Neural-network predictions for known or invented materials.

At the ML-DFT (r2SCAN) level, TaC on a CdTe(001) substrate shows an interface energy of 1.35 J/m².
At the ML-DFT (r2SCAN) level, Nb4N5 on a GaP(001) substrate shows an interface energy of 1.60 J/m².
According to ML-DFT (r2SCAN), Zr2Cu on a GaN(0001) substrate has an interface energy of -1.00 J/m².
At the ML-DFT (r2SCAN) level, InBi on an AlGaN2(0001) substrate shows an interface energy of 1.36 J/m².
According to ML-DFT (r2SCAN), Al on a H-terminated diamond(111) substrate has an interface energy of 0.11 J/m².
At the ML-DFT (r2SCAN) level, Mo2N on InGaP2(110) shows an interface energy of 1.14 J/m².
According to ML-DFT (r2SCAN), WB on a 6H-SiC(000-1) substrate has an interface energy of 2.41 J/m².
According to ML-DFT (r2SCAN), Zr2Ag on AlGaN2(0001) has an interface energy of -0.43 J/m².